Predictions of a model fitted to DFT for materials that may not exist (not calculations).

ML-r2SCAN+rVV10 predicts that AgCdZnTe3 (#164) has an E_form (SOC) of -0.23 eV atom⁻¹.
ML-r2SCAN+rVV10 gives melt-quenched amorphous tin hafnium indium oxide (Hf/(Sn+Hf+In) = 0.33, In/(Sn+Hf+In) = 0.11) (remark: a learned potential made the glass) a mean number of nearest neighbours around a cation of 6.05.
ML-r2SCAN meta-GGA gives ordered BaMg2.5Zn3.5Ga2 (#87) a density of 5.08 g cm⁻³.
ML-r2SCAN meta-GGA gives melt-quenched amorphous Fe-B (46 at.% B, balance Fe) (remark: a learned potential made the glass) a mean bond distance of 2.302 Å.